According to ML-DFT (PBEsol), scandium phosphide (P63/mmc) has an electrical resistivity at 300 K of 22.9 μΩ-cm.